ML estimates:

[ML-HSE06 with spin–orbit coupling] InAs/In₀.₂₅Ga₀.₇₅As₀.₃₁₂₅Sb₀.₆₈₇₅ heterostructure grown on InP(001) (remark: this method failed a lab check): band offset VBM(InAs) − VBM(In₀.₂₅Ga₀.₇₅As₀.₃₁₂₅Sb₀.₆₈₇₅) = -0.54 eV
[ML-HSE06 with spin–orbit coupling] In₀.₂₅Ga₀.₇₅As₀.₃₁₂₅Sb₀.₆₈₇₅/In₀.₅₆₂₅Ga₀.₄₃₇₅As₀.₆₈₇₅Sb₀.₃₁₂₅ heterostructure grown on GaSb(001) (remark: this method failed a lab check): band offset VBM(In₀.₂₅Ga₀.₇₅As₀.₃₁₂₅Sb₀.₆₈₇₅) − VBM(In₀.₅₆₂₅Ga₀.₄₃₇₅As₀.₆₈₇₅Sb₀.₃₁₂₅) = 0.18 eV
[ML-HSE06 with spin–orbit coupling] AlAs₁₋ₓSbₓ (x = 0.75)/In₀.₁₂₅Al₀.₁₂₅Ga₀.₇₅Sb heterostructure grown on GaAs(001) (remark: this method failed a lab check): band offset VBM(AlAs₀.₂₅Sb₀.₇₅) − VBM(In₀.₁₂₅Al₀.₁₂₅Ga₀.₇₅Sb) = -0.67 eV
[ML-HSE06 with spin–orbit coupling] Zn₀.₂₅Mg₀.₇₅S₀.₁₈₇₅Se₀.₈₁₂₅/GaAs₁₋ₓSbₓ (x = 0.0625) heterostructure grown on GaAs(110) (remark: this method failed a lab check): band offset VBM(Zn₀.₂₅Mg₀.₇₅S₀.₁₈₇₅Se₀.₈₁₂₅) − VBM(GaAs₀.₉₃₇₅Sb₀.₀₆₂₅) = -1.80 eV
[ML-HSE06 with spin–orbit coupling] Al0.6875Ga0.3125P0.625Sb0.375/GaAs on GaAs(001) (remark: this method failed a lab check): band offset VBM(Al₀.₆₈₇₅Ga₀.₃₁₂₅P₀.₆₂₅Sb₀.₃₇₅) − VBM(GaAs) = 0.04 eV
[ML-HSE06 with spin–orbit coupling] In0.0625Al0.5625Ga0.375As/AlAs0.3125Sb0.6875 on GaSb(001) (remark: this method failed a lab check): band offset VBM(In₀.₀₆₂₅Al₀.₅₆₂₅Ga₀.₃₇₅As) − VBM(AlAs₀.₃₁₂₅Sb₀.₆₈₇₅) = -0.05 eV
[ML-HSE06 with spin–orbit coupling] InₓAl₁₋ₓAs (x = 0.75)/In₀.₆₈₇₅Ga₀.₃₁₂₅As₀.₅P₀.₅ heterostructure grown on InP(001) (remark: this method failed a lab check): band offset VBM(In₀.₇₅Al₀.₂₅As) − VBM(In₀.₆₈₇₅Ga₀.₃₁₂₅As₀.₅P₀.₅) = 0.12 eV
[ML-HSE06 with spin–orbit coupling] Al₀.₇₅Ga₀.₂₅As₀.₃₇₅Sb₀.₆₂₅/InₓGa₁₋ₓSb (x = 0.0625) heterostructure grown on In₀.₅₆₂₅Al₀.₄₃₇₅As(001) (remark: this method failed a lab check): band offset VBM(Al₀.₇₅Ga₀.₂₅As₀.₃₇₅Sb₀.₆₂₅) − VBM(In₀.₀₆₂₅Ga₀.₉₃₇₅Sb) = -0.70 eV
[ML-HSE06 with spin–orbit coupling] InAs/In₀.₃₇₅Al₀.₆₂₅As₀.₄₃₇₅P₀.₅₆₂₅ heterostructure grown on GaSb(001) (remark: this method failed a lab check): band offset VBM(InAs) − VBM(In₀.₃₇₅Al₀.₆₂₅As₀.₄₃₇₅P₀.₅₆₂₅) = 0.19 eV
[ML-HSE06 with spin–orbit coupling] InₓGa₁₋ₓN (x = 0.375)/Mg₀.₀₆₂₅Cd₀.₂₅Zn₀.₆₈₇₅O heterostructure grown on In₀.₃₁₂₅Ga₀.₆₈₇₅N(0001) (remark: this method failed a lab check): band offset VBM(In₀.₃₇₅Ga₀.₆₂₅N) − VBM(Mg₀.₀₆₂₅Cd₀.₂₅Zn₀.₆₈₇₅O) = 0.22 eV
[ML-HSE06 with spin–orbit coupling] ZnSe/In₀.₃₁₂₅Al₀.₆₈₇₅As₀.₁₂₅P₀.₈₇₅ heterostructure grown on ZnSe(001) (remark: this method failed a lab check): band offset VBM(ZnSe) − VBM(In₀.₃₁₂₅Al₀.₆₈₇₅As₀.₁₂₅P₀.₈₇₅) = -0.22 eV
[ML-HSE06 with spin–orbit coupling] InₓGa₁₋ₓAs (x = 0.5625)/AlAs₁₋ₓSbₓ (x = 0.0625) heterostructure grown on InAs₀.₄₃₇₅P₀.₅₆₂₅(110) (remark: this method failed a lab check): band offset VBM(In₀.₅₆₂₅Ga₀.₄₃₇₅As) − VBM(AlAs₀.₉₃₇₅Sb₀.₀₆₂₅) = 0.27 eV
[ML-HSE06 with spin–orbit coupling] GaAs₁₋ₓSbₓ (x = 0.8125)/InAs₁₋ₓPₓ (x = 0.875) heterostructure grown on InP(001) (remark: this method failed a lab check): band offset VBM(GaAs₀.₁₈₇₅Sb₀.₈₁₂₅) − VBM(InAs₀.₁₂₅P₀.₈₇₅) = 1.03 eV
[ML-HSE06 with spin–orbit coupling] GaAs₁₋ₓPₓ (x = 0.0625)/In₀.₃₁₂₅Al₀.₅₆₂₅Ga₀.₁₂₅P heterostructure grown on AlAs₀.₉₃₇₅Sb₀.₀₆₂₅(001) (remark: this method failed a lab check): band offset VBM(GaAs₀.₉₃₇₅P₀.₀₆₂₅) − VBM(In₀.₃₁₂₅Al₀.₅₆₂₅Ga₀.₁₂₅P) = 0.70 eV
[ML-HSE06 with spin–orbit coupling] Si₁₋ₓGeₓ (x = 0.03125)/Si heterostructure grown on GaAs(110) (remark: this method failed a lab check): band offset VBM(Si₀.₉₆₈₇₅Ge₀.₀₃₁₂₅) − VBM(Si) = 0.03 eV
[ML-HSE06 with spin–orbit coupling] Si₁₋ₓGeₓ (x = 0.71875)/Ge heterostructure grown on Si₀.₅Ge₀.₅(001) (remark: this method failed a lab check): band offset VBM(Si₀.₂₈₁₂₅Ge₀.₇₁₈₇₅) − VBM(Ge) = -0.30 eV
[ML-HSE06 with spin–orbit coupling] In₀.₅₆₂₅Al₀.₄₃₇₅As₀.₃₁₂₅Sb₀.₆₈₇₅/AlSb heterostructure grown on InAs(001) (remark: this method failed a lab check): band offset VBM(In₀.₅₆₂₅Al₀.₄₃₇₅As₀.₃₁₂₅Sb₀.₆₈₇₅) − VBM(AlSb) = 0.17 eV
[ML-HSE06 with spin–orbit coupling] MgₓZn₁₋ₓO (x = 0.1875)/AlₓGa₁₋ₓN (x = 0.125) heterostructure grown on GaN(0001) (remark: this method failed a lab check): band offset VBM(Mg₀.₁₈₇₅Zn₀.₈₁₂₅O) − VBM(Al₀.₁₂₅Ga₀.₈₇₅N) = 0.03 eV
[ML-HSE06 with spin–orbit coupling] CdSe/Hg0.5Zn0.5Se on InP(001) (remark: this method failed a lab check): band offset VBM(CdSe) − VBM(Hg₀.₅Zn₀.₅Se) = -0.18 eV
[ML-HSE06 with spin–orbit coupling] Si₁₋ₓGeₓ (x = 0.1875)/Ge heterostructure grown on AlAs(110) (remark: this method failed a lab check): band offset VBM(Si₀.₈₁₂₅Ge₀.₁₈₇₅) − VBM(Ge) = -0.50 eV
[ML-HSE06 with spin–orbit coupling] Si₁₋ₓGeₓ (x = 0.78125)/Zn₀.₈₇₅Cd₀.₁₂₅S₀.₀₆₂₅Se₀.₉₃₇₅ heterostructure grown on GaAs(001) (remark: this method failed a lab check): band offset VBM(Si₀.₂₁₈₇₅Ge₀.₇₈₁₂₅) − VBM(Zn₀.₈₇₅Cd₀.₁₂₅S₀.₀₆₂₅Se₀.₉₃₇₅) = 1.33 eV
[ML-HSE06 with spin–orbit coupling] GaAs0.125P0.625Sb0.25/In0.125Al0.625Ga0.25Sb on In0.77Ga0.23P(110) (remark: this method failed a lab check): band offset VBM(GaAs₀.₁₂₅P₀.₆₂₅Sb₀.₂₅) − VBM(In₀.₁₂₅Al₀.₆₂₅Ga₀.₂₅Sb) = -0.64 eV
[ML-HSE06 with spin–orbit coupling] InAs/In₀.₈₁₂₅Ga₀.₁₈₇₅As₀.₃₇₅P₀.₆₂₅ heterostructure grown on InP(110) (remark: this method failed a lab check): band offset VBM(InAs) − VBM(In₀.₈₁₂₅Ga₀.₁₈₇₅As₀.₃₇₅P₀.₆₂₅) = 0.43 eV
[ML-HSE06 with spin–orbit coupling] AlAs₁₋ₓSbₓ (x = 0.4375)/In₀.₆₂₅Al₀.₃₇₅As₀.₆₈₇₅Sb₀.₃₁₂₅ heterostructure grown on InP(001) (remark: this method failed a lab check): band offset VBM(AlAs₀.₅₆₂₅Sb₀.₄₃₇₅) − VBM(In₀.₆₂₅Al₀.₃₇₅As₀.₆₈₇₅Sb₀.₃₁₂₅) = -0.37 eV
[ML-HSE06 with spin–orbit coupling] In₀.₁₂₅Al₀.₄₃₇₅Ga₀.₄₃₇₅N/AlₓGa₁₋ₓN (x = 0.1875) heterostructure grown on GaN(0001) (remark: this method failed a lab check): band offset VBM(In₀.₁₂₅Al₀.₄₃₇₅Ga₀.₄₃₇₅N) − VBM(Al₀.₁₈₇₅Ga₀.₈₁₂₅N) = 0.00 eV
[ML-HSE06 with spin–orbit coupling] In₀.₅₆₂₅Al₀.₄₃₇₅As₀.₆₈₇₅Sb₀.₃₁₂₅/In₀.₅Al₀.₅As₀.₉₃₇₅Sb₀.₀₆₂₅ heterostructure grown on In₀.₃₁₂₅Ga₀.₆₈₇₅Sb(001) (remark: this method failed a lab check): band offset VBM(In₀.₅₆₂₅Al₀.₄₃₇₅As₀.₆₈₇₅Sb₀.₃₁₂₅) − VBM(In₀.₅Al₀.₅As₀.₉₃₇₅Sb₀.₀₆₂₅) = 0.10 eV
[ML-HSE06 with spin–orbit coupling] AlAs₁₋ₓSbₓ (x = 0.4375)/In₀.₈₇₅Ga₀.₁₂₅As₀.₁₂₅P₀.₈₇₅ heterostructure grown on In₀.₈₇₅Al₀.₁₂₅As(001) (remark: this method failed a lab check): band offset VBM(AlAs₀.₅₆₂₅Sb₀.₄₃₇₅) − VBM(In₀.₈₇₅Ga₀.₁₂₅As₀.₁₂₅P₀.₈₇₅) = 0.20 eV
[ML-HSE06 with spin–orbit coupling] Ge₁₋ₓSnₓ (x = 0.0625)/Si₀.₆₈₇₅Ge₀.₁₈₇₅Sn₀.₁₂₅ heterostructure grown on Ge(110) (remark: this method failed a lab check): band offset VBM(Ge₀.₉₃₇₅Sn₀.₀₆₂₅) − VBM(Si₀.₆₈₇₅Ge₀.₁₈₇₅Sn₀.₁₂₅) = 0.47 eV
[ML-HSE06 with spin–orbit coupling] GaP/GaAs heterostructure grown on GaAs(001) (remark: this method failed a lab check): band offset VBM(GaP) − VBM(GaAs) = -0.28 eV
[ML-HSE06 with spin–orbit coupling] In₀.₁₂₅Ga₀.₈₇₅As₀.₂₅Sb₀.₇₅/InₓGa₁₋ₓSb (x = 0.1875) heterostructure grown on InAs(001) (remark: this method failed a lab check): band offset VBM(In₀.₁₂₅Ga₀.₈₇₅As₀.₂₅Sb₀.₇₅) − VBM(In₀.₁₈₇₅Ga₀.₈₁₂₅Sb) = -0.16 eV
[ML-HSE06 with spin–orbit coupling] In0.3125Al0.6875P/Al0.625Ga0.375As0.4375P0.5625 on GaP0.0625Sb0.9375(001) (remark: this method failed a lab check): band offset VBM(In₀.₃₁₂₅Al₀.₆₈₇₅P) − VBM(Al₀.₆₂₅Ga₀.₃₇₅As₀.₄₃₇₅P₀.₅₆₂₅) = -0.25 eV
[ML-HSE06 with spin–orbit coupling] Al₀.₁₂₅Ga₀.₈₇₅As₀.₈₇₅P₀.₁₂₅/In₀.₃₁₂₅Ga₀.₆₈₇₅As₀.₃₁₂₅P₀.₆₈₇₅ heterostructure grown on GaAs(001) (remark: this method failed a lab check): band offset VBM(Al₀.₁₂₅Ga₀.₈₇₅As₀.₈₇₅P₀.₁₂₅) − VBM(In₀.₃₁₂₅Ga₀.₆₈₇₅As₀.₃₁₂₅P₀.₆₈₇₅) = 0.16 eV